Crystal  Space group  Case  Theory  Remark  Result
YZn4CoGe  P-6c2  -  ML-r²SCAN  -  bulk modulus 96 GPa
single-layer ZrNCl contacted by ZrC(100)  -  -  ML-r2SCAN+rVV10 with HSE06 band edges  this method failed a lab check  electron barrier 0.1 eV
Ni(001) on V-ended VB2(0001) (aluminium diboride structure)  -  -  ML-r2SCAN+rVV10  this method failed a lab check  work of separation 5.7 J/m²
Li3B3Se2S4O24  C222  -  ML-HSE  -  electronic permittivity 2.4
Si0.84Ti0.11Sc0.05O1.98 glass  -  -  an ML model of a learned potential  -  density 2.3 g/cm³
junction between LaSc0.75Al0.25O3 and PbSnO3, coherently strained to (001)-oriented PbTiO3  -  -  an ML model of a dielectric-dependent hybrid + SOC  this method failed a lab check  hole barrier from the first layer into the second -0.5 eV
bilayer BiSe2  -  -  ML-r2SCAN+rVV10  this method failed a lab check  work of separation 0.34 J/m²
Y4Mo2Al3C3  C2/c  -  ML-r2SCAN+rVV10  -  estimated band gap 0.0 eV
tetragonal Ca3Nb2Ge7Pd16  #139  -  ML-r²SCAN  -  estimated band gap 0.0 eV
rhombohedral TiGeO3  #148  N dopant on an O site  an ML model of the study of a defect (r2SCAN+rVV10, against HSE06's band edges, with one trapped carrier's self-interaction removed)  further charges may be stable  defect's formation energy in mid-gap, under the growth that favours it 1.3 eV
Na3AgO2  Pnnm  -  ML-r2SCAN+rVV10  -  hole mass 5 m_e
amorphous Ge34Hf18Se39S9  -  -  ML-r2SCAN+rVV10  a learned potential made the glass  formation energy -0.6 eV/atom
orthorhombic HfMn4Ga3Ni8 intermetallic  #38  -  ML-r2SCAN, from the Fermi surface  -  mean plasma frequency 3.8 eV
rhombohedral strontium cobalt indium oxide Sr3CoInO6  #167  (11-20)-oriented surface  ML-r2SCAN+U  -  surface energy 1.1 J/m²
amorphous Zr60B40 oxynitride with 37% N  -  -  ML-r2SCAN+rVV10  a learned potential made the glass  formation energy -2.5 eV/atom
Si0.6Zr0.4O2 glass  -  -  ML-r2SCAN+rVV10  a learned potential made the glass  density 3.4 g/cm³